Estimated by a model fitted to DFT

With estimated DFT-HSE06, we obtain for the C–Ga complex (C_Si–Ga_C) in 3C-SiC (F-43m) (remark: shallow levels aren't counted) a (+/0) donor level above the valence band of 0.7 eV.